## MgFeSmO4 [P4122]
ML-r2SCAN+U results
remark: 4f moments left out
min(E_non-FM) − EFM: -61 meV per magnetic atom

## GdWAs [P4/nmm]
ML-r²SCAN results
min(E_non-FM) − EFM: 3 meV per magnetic atom

## Ba3Mn2Ga3PdAu [Fm-3m]
ML-r²SCAN results
min(E_non-FM) − EFM: -32 meV per magnetic atom

## Tl2MoOF5 [I4mm]
ML-r2SCAN+U results
min(E_non-FM) − EFM: -2 meV per magnetic atom

## Ca24HoIr7O48 [P-1]
ML-r²SCAN results
remark: 4f moments left out
min(E_non-FM) − EFM: -10 meV per magnetic atom

## InCr2TiO6 [Pbcn]
ML-r2SCAN+U results
min(E_non-FM) − EFM: -7 meV per magnetic atom

## Cu3Mg(OH)6Br2 [P-3m1]
ML-r2SCAN+U results
min(E_non-FM) − EFM: -3 meV per magnetic atom

## RbAg23Mn7InF48 [P-1]
ML-r2SCAN+U results
min(E_non-FM) − EFM: -2 meV per magnetic atom

## Al2Ni2Se5 [P21/m]
ML-r2SCAN+U results
min(E_non-FM) − EFM: -52 meV per magnetic atom

## Gd2Zn2O5 [Im-3m]
ML-r²SCAN results
min(E_non-FM) − EFM: -3 meV per magnetic atom

## Cu2SnO4 [P42/mcm]
ML-r2SCAN+U results
min(E_non-FM) − EFM: -15 meV per magnetic atom

## Bi2FeSb3O12 [Pc]
ML-r2SCAN+U results
min(E_non-FM) − EFM: -7 meV per magnetic atom